rhombohedral alumina(0001)/tetragonal yttrium orthovanadate (100) stack; ML-r²SCAN+rVV10 with HSE06 band edges; valence band lineup (Al₂O₃ measured from YVO₄) 0.85 eV
PBiO₄ (Cmc2₁); ML-r²SCAN; hole eff. mass 1.89 m_0